Rough figures, taken from calculations and perturbed at random

C on O's site next to a vacancy of O in HfZrO4 (Pc) (an ordered alloy) was studied in approximate DFT-HSE06 (remark: the host may rearrange around C_O–v_O(+6); C_O–v_O(+6) may not be converged; the host may rearrange around C_O(+4)), where its pairing energy for C_O⁴⁺ + V_O²⁺ ⇌ (C_O-V_O)⁶⁺ (energy cost of separating the pair) equals -0.19 eV. Si on In's site next to a vacancy of Ga in CuAu-I ordered InGaAs2 (P-4m2) (an ordered alloy) was studied in approximate DFT-HSE06 (remark: Si_In–v_Ga can rearrange into a lower defect; v_Ga can rearrange into a lower defect), where its pairing energy for Si_In⁺ + V_Ga³⁻ ⇌ (Si_In-V_Ga)²⁻ (energy cost of separating the pair) equals 0.9 eV.